Estimated by a model fitted to DFT

ML-DFT-r2SCAN gives interstitial Co diffusion in HfO₂ (hafnia) (#29) (polar orthorhombic, charge state -1) a migration barrier of 0.97 eV.
ML-DFT-HSE06 predicts that the (P_Si + S_C) complex in 3C-silicon carbide (#216) (remark: shallow levels aren't counted) has a (2+/1+) defect level above the top of the valence band of 1.59 eV.
ML-estimated DFT-r2SCAN predicts that interstitial Co diffusion in Al₂O₃ (aluminum oxide) (#167) (corundum, charge state 0) has a migration barrier of 1.74 eV.